crystal; space group; functional; ρ(300 K) [micro-ohm cm]
Cr2AlB6; P6/mmm, hexagonal; ML-r2SCAN meta-GGA; 21.1
MoB4; Pnnm, orthorhombic; ML-r2SCAN meta-GGA; 15.9
YZr2Zn2B6N9; P6_3/mmc, hexagonal; ML-DFT (PBEsol); 23.6
Sc2SC; P6_3/mmc, hexagonal; ML-r2SCAN meta-GGA; 40.9
Zr3GaN; Cmcm, orthorhombic; ML-r2SCAN meta-GGA; 33.9
ScLa2N6; P6/mmm; ML-r2SCAN meta-GGA; 49
Li8Ca2Zn4AsPt3; P2/m; ML-PBEsol+SOC; 26.2
CaYZn3; Cmcm, orthorhombic; ML-r2SCAN meta-GGA; 42.2
LaPt2Cu; R-3m, rhombohedral; ML-PBEsol+SOC; 30.5
WGa2; Pnma, orthorhombic; ML-r2SCAN meta-GGA; 35.5
Zr2Ti10BeCd3B20; Amm2, orthorhombic; ML-r2SCAN meta-GGA; 16.5
Tb2MgPt6Ti7Si2; Cmmm; ML-r2SCAN meta-GGA; 69
Er2Si2Hg2BPd6; P4/mmm; ML-r2SCAN meta-GGA; 31.7
YCuGa2; Cmcm, orthorhombic; ML-r2SCAN meta-GGA; 22.0
Ca6Al2Ni9Sb12Rh; Imm2, orthorhombic; ML-r2SCAN meta-GGA; 51
TiGe; Fm-3m, cubic; ML-PBEsol+SOC; 30.3
Ba2Ce3B5Rh15; Pm-3m, cubic; ML-r2SCAN meta-GGA; 25.0
Ta2GaC; P-1, triclinic; ML-r2SCAN meta-GGA; 26.3
BaMgIn3; I-4m2, tetragonal; ML-DFT (PBEsol); 21.3
SrPdN; P42/mmc; ML-r2SCAN meta-GGA; 7.2
Hf2TaMn3; P-3m1, trigonal; ML-r2SCAN meta-GGA; 26.6
Ti3V6Si2Tc2B10; Cmcm, orthorhombic; ML-r2SCAN meta-GGA; 38.6
CaLaGe4; I-4m2, tetragonal; ML-r2SCAN meta-GGA; 47
Mg2Nb9Ge8; P-31m, trigonal; ML-r2SCAN meta-GGA; 91